Surrogate-model predictions

compound  theory  remark  work of separation [J/m²]
fcc Au(110) on a fluorite-type PrH2(111) substrate  ML-estimated r2SCAN+rVV10  -  2.12
TaN(10-10) (P-6m2) on a tetragonal BaNb4O6(100) substrate  ML-estimated r2SCAN+rVV10  -  3.6
tetragonal FePd(001) on a cubic HfW2(100) substrate  ML-estimated r2SCAN+rVV10  -  5.33
I4/mmm ZrH2(101) on Pna21 CdP2(100)  ML-estimated r2SCAN+rVV10  this method failed a lab check: work of separation  1.06